Within ML-r²SCAN, Y49Zr37B14 amorphous alloy (remark: a learned potential made the glass; the modulus is about 15% above a fully relaxed glass's) is found to have an elastic modulus of 50.3 GPa.
Within ML-r2SCAN+rVV10, RbYZnS3 in #63 is found to have a me* of 0.70 m0.
Within ML-r²SCAN, Ta5W17GeSb in P21/c is found to have a ΔEf of -0.04 eV atom⁻¹.
Within ML-r²SCAN, BaYCuSe3 in #63 (temperature: 300) is found to have a r2SCAN-BTE orientationally averaged lattice thermal conductivity at 300 K in the isotopically pure limit of 2.03 W/mK.
the interface between Sb(0001) and B-ended MgB2(10−14) was studied in ML-r2SCAN+rVV10 (remark: this method failed a lab check), where its work of interfacial separation per unit area equals 0.83 J m⁻².
Within ML-r2SCAN+rVV10, K16ZnO2(CN2)7 in #12 is found to have a me* of 0.78 m0.
Within ML-r2SCAN+rVV10, AgGaTeS in #9 (at 300 K) is found to have a κ_lat without phonon-isotope scattering of 0.90 W/mK.
Within ML-r²SCAN, Y2Zn2GaIn in P-6m2 is found to have a bulk modulus of 74 GPa.
SrCoIrB2(210) in #62 was studied in ML-r²SCAN, where its work function φ equals 3.47 eV.
a NbTe2(20-1) (C2/m)/Te2SO7(010) (Pmn21) stack, fit 2 was studied in ML-r2SCAN+rVV10 (remark: this method failed a lab check), where its interface separation energy equals 0.14 J m⁻².
Pd4AlGe3 in C2/m was studied in ML-r²SCAN, where its bulk modulus equals 136 GPa.
Within ML-r²SCAN, the ZrPd3/SiGe(001) contact is found to have an energy per unit interface area of 0.79 J m⁻².
the amorphous SiO2/HfO2 interface modified by an oxide layer of 75 at.% W and 25 at.% B on a cation basis was studied in ML-r²SCAN (remark: a learned potential made the glass; this method failed a lab check; the HfO2 is largely crystalline), where its ΔVt equals -0.209 V.
Within ML-r²SCAN, Zr3GaC2Bi(001) in #10 is found to have a work function φ of 4.55 eV.
Within ML-HSE06, an In_{Cd} center in CsHoCdTe3 in #63 (remark: further charges may be stable; 4f levels left out) is found to have a trap level Et − Ev (-/0) of 1.51 eV.
Within ML-r²SCAN, Fe6IrNi2(110) in #139 is found to have a work function φ of 4.77 eV.
crystalline Ta3Ru on top of amorphous SiO2 was studied in ML-r²SCAN (remark: a learned potential made the glass), where its rigid work of separation equals 2.33 J m⁻².
Within ML-r2SCAN+rVV10, a-In2O3-SnO2-WO3 (38.9 mol% In2O3 and 9.7 mol% WO3, balance SnO2) (remark: a learned potential made the glass) is found to have a mass density ρm of 6.81 g/cm³.
Within ML-r2SCAN+rVV10 with HSE06 band edges, Pm-3m K3OI(100) on P42/mnm TiO2(100) is found to have a valence band lineup (K3OI measured from TiO2) of 1.70 eV.
lithium ytterbium fluoride (LiYbF4) in #141 was studied in ML-r²SCAN, where its high-frequency relative permittivity equals 2.40.
Within ML-r²SCAN, Nb3Hf2Au in P4/mmm is found to have a predicted bandgap energy of 0.00 eV.
Within ML-r2SCAN+rVV10 with HSE06 band edges, CaO(100) (Fm-3m) covered by LaMg(100) (Pm-3m) (remark: this method failed a lab check) is found to have an electron Schottky barrier of 0.96 eV.
K0.5Ag0.5TaO3/AgNbO3 on LaGaO3(001) was studied in an ML model of a dielectric-dependent hybrid+SOC (remark: this method failed a lab check), where its valence band lineup (K0.5Ag0.5TaO3 measured from AgNbO3) equals -0.62 eV.
Within an ML model of a learned potential, amorphous Si49As26Bi16S9 is found to have a ρ_mass of 4.23 g/cm³.